Estimated by a model fitted to DFT

formula, space group, case, functional, result
tungstenite (WS₂), "P6₃/mmc, #194", tungsten-site molybdenum paired with sulfur-site carbon (Mo_W–C_S), estimated hybrid DFT (HSE06), pairing energy for C_S⁰ + Mo_W⁰ -> (C_S–Mo_W)⁰ (positive means attraction) -0.06 eV
copper oxide (Cu₂O), "Pn3̄m, #224", interstitial hydrogen atom paired with copper-site calcium (Hᵢ–Ca_Cu), ML-estimated hybrid DFT (HSE06), pairing energy for neutral defects (positive means attraction) 1.65 eV